These calculated values have been blurred a little, so none is exact

Task: estimate the approximate HSE06 result for a nearest-neighbor pair of the oxygen vacancy and substitutional carbon on the oxygen sublattice in o-HfO2 (Pca21).
Answer: fixed-charge binding energy (q = +2) 1.67 eV